Properties predicted by machine learning (not calculations)

Calculations on a-MgAlTaOx (Mg:Al:Ta = 79:13:8) with ML-DFT-r2SCAN (remark: a learned potential made the glass) yield a formation energy of -2.9 eV atom⁻¹. With ML-DFT-r2SCAN, we obtain for a-Mg0.62Ti0.38Ox (remark: a learned potential made the glass) a formation energy of -2.9 eV atom⁻¹. With ML-DFT-r2SCAN, we obtain for a-La0.43Si0.41Y0.16Ox (remark: a learned potential made the glass) a formation energy of -3.5 eV atom⁻¹. Calculations on amorphous arsenic-sulfur (80 at.% As and 20 at.% S) with ML-r²SCAN+D3 (remark: a learned potential made the glass) yield a formation energy of 0.0 eV atom⁻¹. Calculations on amorphous As26Sb17Se57 with ML-r²SCAN+D3 (remark: a learned potential made the glass) yield a formation energy of -0.1 eV atom⁻¹. With ML-DFT-r2SCAN, we obtain for amorphous Sr61Si32Y7 oxide (remark: a learned potential made the glass) a formation energy of -3.2 eV atom⁻¹. With ML-r²SCAN+D3, we obtain for amorphous Te14S86 (remark: a learned potential made the glass) a formation energy of 0.1 eV atom⁻¹. Calculations on a-AlGaOx (Al:Ga = 51:49) with ML-DFT-r2SCAN (remark: a learned potential made the glass) yield a formation energy of -2.7 eV atom⁻¹. With ML-DFT-r2SCAN, we obtain for amorphous Mg50Ga36Sr14 oxide (remark: a learned potential made the glass) a formation energy of -2.6 eV atom⁻¹. Calculations on a-Ga–Ge–Sb–Te (6 at.% Ga, 54 at.% Ge, 14 at.% Sb and 26 at.% Te) with ML-r²SCAN+D3 (remark: a learned potential made the glass) yield a formation energy of 0.0 eV atom⁻¹. With ML-r²SCAN+D3, we obtain for amorphous As28Te72 (remark: a learned potential made the glass) a formation energy of 0.1 eV atom⁻¹. With ML-r²SCAN+D3, we obtain for a-Ga–Ge–Te–S (7 at.% Ga, 5 at.% Ge, 71 at.% Te and 17 at.% S) (remark: a learned potential made the glass) a formation energy of 0.0 eV atom⁻¹. With ML-DFT-r2SCAN, we obtain for a-Sc0.5La0.31Si0.19Ox (remark: a learned potential made the glass) a formation energy of -3.5 eV atom⁻¹. Calculations on amorphous Ge17Se71S12 with ML-r²SCAN+D3 (remark: a learned potential made the glass) yield a formation energy of -0.1 eV atom⁻¹. With ML-r²SCAN+D3, we obtain for a-Ga–Sb–Se (27 at.% Ga, 28 at.% Sb and 45 at.% Se) (remark: a learned potential made the glass) a formation energy of -0.4 eV atom⁻¹. With ML-DFT-r2SCAN, we obtain for a-Sr-Ga-Y-O-N (cation ratio Sr:Ga:Y = 67:28:5, N/(N+O) = 0.12) (remark: a learned potential made the glass) a formation energy of -2.5 eV atom⁻¹. Calculations on a-La-Si-Hf-O-N (cation ratio La:Si:Hf = 54:38:8, N/(N+O) = 0.18) with ML-DFT-r2SCAN (remark: a learned potential made the glass) yield a formation energy of -3.1 eV atom⁻¹. With ML-DFT-r2SCAN, we obtain for a-Si0.37Mg0.37Ta0.21Al0.05Ox (remark: a learned potential made the glass) a formation energy of -3.0 eV atom⁻¹. With ML-DFT-r2SCAN, we obtain for a-Si0.66Al0.25Ta0.09Ox (remark: a learned potential made the glass) a formation energy of -2.9 eV atom⁻¹. With ML-r²SCAN+D3, we obtain for amorphous Ge27Si6Se67 (remark: a learned potential made the glass) a formation energy of -0.2 eV atom⁻¹. With ML-DFT-r2SCAN, we obtain for a-Si-Ta-Y-O-N (cation ratio Si:Ta:Y = 69:24:7, N/(N+O) = 0.06) (remark: a learned potential made the glass) a formation energy of -2.8 eV atom⁻¹. With ML-r²SCAN+D3, we obtain for a-Ge–Te–Se (21 at.% Ge, 23 at.% Te and 56 at.% Se) (remark: a learned potential made the glass) a formation energy of -0.1 eV atom⁻¹. Calculations on a-Si-Ti-Sr-O-N (cation ratio Si:Ti:Sr = 89:8:3, N/(N+O) = 0.2) with ML-DFT-r2SCAN (remark: a learned potential made the glass) yield a formation energy of -2.5 eV atom⁻¹. With ML-DFT-r2SCAN, we obtain for a-Si0.65Al0.2Y0.15Ox (remark: a learned potential made the glass) a formation energy of -3.1 eV atom⁻¹. Calculations on amorphous S76Ta20Sc4 oxide with ML-DFT-r2SCAN (remark: a learned potential made the glass) yield a formation energy of -2.3 eV atom⁻¹. With ML-DFT-r2SCAN, we obtain for a-Si0.54Al0.32Mg0.14Ox (remark: a learned potential made the glass) a formation energy of -3.0 eV atom⁻¹. Calculations on a-Si-Ta-Y-O-N (cation ratio Si:Ta:Y = 43:40:17, N/(N+O) = 0.4) with ML-DFT-r2SCAN (remark: a learned potential made the glass) yield a formation energy of -2.2 eV atom⁻¹. With ML-DFT-r2SCAN, we obtain for a-Si-Sc-O-N (cation ratio Si:Sc = 94:6, N/(N+O) = 0.36) (remark: a learned potential made the glass) a formation energy of -2.2 eV atom⁻¹. Calculations on a-Al0.55Si0.38Mg0.07Ox with ML-DFT-r2SCAN (remark: a learned potential made the glass) yield a formation energy of -3.0 eV atom⁻¹. With ML-r²SCAN+D3, we obtain for a-Ge–As–Te (30 at.% Ge, 17 at.% As and 53 at.% Te) (remark: a learned potential made the glass) a formation energy of 0.1 eV atom⁻¹. Calculations on a-Ga–Ge–Te–Se (9 at.% Ga, 46 at.% Ge, 27 at.% Te and 18 at.% Se) with ML-r²SCAN+D3 (remark: a learned potential made the glass) yield a formation energy of -0.1 eV atom⁻¹. With ML-r²SCAN+D3, we obtain for a-Ge–As–Se (13 at.% Ge, 32 at.% As and 55 at.% Se) (remark: a learned potential made the glass) a formation energy of -0.1 eV atom⁻¹.